Nb<sub>2</sub>S<sub>2</sub>I<sub>2</sub>O<sub>17</sub> (R-3) was studied in ML-HSE06 hybrid DFT, where its electronic contribution to the dielectric constant equals 3.95.
Within ML-r²SCAN+rVV10 with HSE06 band edges, Pbam Ru5Si3(010) on P-3m1 CaCd2Sb2(0001) (remark: this method failed a lab check) is found to have an electron barrier height of 0.36 eV.
Within an ML model of a learned potential, a-Te<sub>60</sub>As<sub>33</sub>Ga<sub>7</sub> is found to have a mass density (ρ) of 5.38 g/cm³.
The (100) surface of CsGd2CuS4 (Cmcm) (from the bulk band edges) was studied in ML-HSE06 hybrid DFT, where its ionisation energy equals 4.73 eV.
Pbcn MgTe2O5(110) on P42/mnm ZnF2(101) was studied in ML-r²SCAN+rVV10 with HSE06 band edges, where its valence-band offset (MgTe<sub>2</sub>O<sub>5</sub> minus ZnF<sub>2</sub>) equals 3.17 eV.
Within ML-r²SCAN+rVV10, monoclinic Nb<sub>2</sub>Se(001) on rhombohedral Sr<sub>3</sub>P<sub>2</sub>O<sub>8</sub>(0001) (remark: this method failed a lab check) is found to have a separation work of 0.51 J/m2.
the BiScO<sub>3</sub>/PbHfO<sub>3</sub> interface, coherently strained to (001)-oriented Sr<sub>0.5</sub>Pb<sub>0.5</sub>Hf<sub>0.75</sub>Ge<sub>0.25</sub>O<sub>3</sub> was studied in an ML model of a dielectric-dependent hybrid+SOC (remark: this method failed a lab check), where its conduction-band offset (PbHfO<sub>3</sub> minus BiScO<sub>3</sub>) equals 0.05 eV.
V<sub>C</sub><sup>0</sup> in Ta<sub>4</sub>WC<sub>4</sub> (Pnma) (carbon chemical potential at its upper limit) was studied in ML-r2SCAN meta-GGA, where its E<sub>form</sub> equals 0.84 eV.
Within ML-r2SCAN meta-GGA, V<sub>Ge</sub><sup>0</sup> in AlGeTe (P6<sub>3</sub>mc) (germanium chemical potential at its upper limit) is found to have an E<sub>form</sub> of 2.16 eV.
Within an ML model of a dielectric-dependent hybrid+SOC, the CaSnO<sub>3</sub>/SrTi<sub>0.75</sub>Hf<sub>0.25</sub>O<sub>3</sub> interface, coherently strained to (001)-oriented AgNbO<sub>3</sub> (remark: this method failed a lab check) is found to have a conduction-band offset (SrHf<sub>0.25</sub>Ti<sub>0.75</sub>O<sub>3</sub> minus CaSnO<sub>3</sub>) of -0.51 eV.
Within an ML model of the study of adsorption in HSE06+D4 (starting from r²SCAN's structures), MgNiH<sub>4</sub>(332) (I4/mcm) is found to have an E<sub>ads</sub> of NH<sub>3</sub> (HSE06+D4) of -0.97 eV.
Na<sub>2</sub>Ti<sub>2</sub>O<sub>4</sub>·H<sub>2</sub>O (C2/c) was studied in ML-r2SCAN meta-GGA, where its estimated band-gap energy equals 1.73 eV.
MgHg<sub>2</sub>S<sub>3</sub> (Cmc2<sub>1</sub>) was studied in ML-r²SCAN+rVV10, where its effective mass of holes equals 1.22 m₀.
Within ML-r2SCAN meta-GGA, CoAlZrO<sub>5</sub> (Pnma) is found to have an electronic contribution to the dielectric constant of 5.43.
Within ML-r²SCAN+rVV10 with HSE06 band edges, the interface between CoAl(110) and CaMoO<sub>4</sub>(001) is found to have an electron barrier height of 0.63 eV.
Within ML-r²SCAN and HSE06, Gd<sub>3</sub>ScO<sub>6</sub> (Cmc2<sub>1</sub>) is found to have an electronic contribution to the dielectric constant of 3.93.
Within ML-r2SCAN meta-GGA, Al3Ga3Co48Ni10Pd3 (F-43m) is found to have a bulk elastic modulus of 200 GPa.
Within ML-r²SCAN+U and HSE06, Fe<sub>2</sub>(HVO<sub>3</sub>)F<sub>2</sub> (Pnma) is found to have an ε(0) of 9.6.
Within ML-HSE06+SOC, the AlSb<sub>0.8125</sub>P<sub>0.1875</sub>/In<sub>0.125</sub>Al<sub>0.125</sub>Ga<sub>0.75</sub>Sb interface, coherently strained to (001)-oriented InP (remark: this method failed a lab check) is found to have a valence-band offset (AlP<sub>0.1875</sub>Sb<sub>0.8125</sub> minus In<sub>0.125</sub>Al<sub>0.125</sub>Ga<sub>0.75</sub>Sb) of -0.65 eV.
Within ML-r²SCAN, quasi-harmonic to first order, ScZr<sub>4</sub>S<sub>8</sub> (P-31m) is found to have a r²SCAN orientation-averaged coefficient of linear thermal expansion at 300 K of 11.2 ppm/°C.
the interface between Sr(111) and GaN(10−10) was studied in ML-r²SCAN+rVV10 with HSE06 band edges, where its electron barrier height equals 1.08 eV.
the BaGe<sub>0.5</sub>Sn<sub>0.5</sub>O<sub>3</sub>/BiScO<sub>3</sub> interface, coherently strained to (001)-oriented LaScO<sub>3</sub> was studied in an ML model of a dielectric-dependent hybrid+SOC (remark: this method failed a lab check), where its valence-band offset (BaSn<sub>0.5</sub>Ge<sub>0.5</sub>O<sub>3</sub> minus BiScO<sub>3</sub>) equals -0.95 eV.
WCrRh<sub>6</sub> (P-6m2) was studied in ML-r2SCAN meta-GGA, where its plasma energy equals 4.26 eV.
a-Mg<sub>0.8</sub>Zr<sub>0.2</sub>O<sub>0.33</sub>N<sub>0.58</sub> was studied in ML-r²SCAN+rVV10 (remark: a learned potential made the glass), where its mass density (ρ) equals 3.48 g/cm³.
Within ML-r2SCAN meta-GGA, Sr3CaON2 (Fmm2) is found to have an average electron effective mass of 0.32 m₀.
Within ML-TASK, C<sub>9</sub>H<sub>20</sub>O<sub>4</sub>S<sub>2</sub> (P-1) is found to have an estimated band-gap energy of 6.23 eV.
P<sub>S</sub> in Zn<sub>3</sub>CdAg<sub>8</sub>Ge<sub>4</sub>Te<sub>10</sub>S<sub>6</sub> (Cm) (in the growth regime where the defect forms most readily) was studied in ML-r²SCAN+rVV10 with HSE06 band edges (remark: further charges may be stable), where its defect formation energy at mid-gap equals 0.73 eV.
NaCd<sub>4</sub>O<sub>4</sub> (I4/m) was studied in ML-r2SCAN meta-GGA, where its E<sub>f</sub> equals -1.15 eV per atom.
Sulfur interstitial migration in mercury sulfide (HgS) (Fm-3m) (path: the easiest) was studied in ML-HSE06 on a learned potential's paths, where its migration energy ΔE<sub>m</sub> equals 0.34 eV.
LaPtSbO6 (P312) was studied in ML-r²SCAN+D4, where its bulk elastic modulus equals 150 GPa.
Within ML-r²SCAN+rVV10 with HSE06 band edges, the interface between Au(001) and GaPO<sub>4</sub>(01−12) is found to have an electron barrier height of 2.75 eV.
a-S<sub>52</sub>Sb<sub>24</sub>As<sub>24</sub> was studied in ML-r²SCAN+D3 (remark: a learned potential made the glass), where its formation energy per atom (ΔE<sub>f</sub>) equals -0.11 eV per atom.